Task: estimate the ML-DFT (r2SCAN) result for the AgRh₂Se₄(110) surface (space group Fd3̄m).
Answer: work function 5.12 eV

Q: What does ML-r2SCAN+U give for MgVP₂O₆N (space group C2)?
A: The enthalpy of formation is -2.43 eV per atom.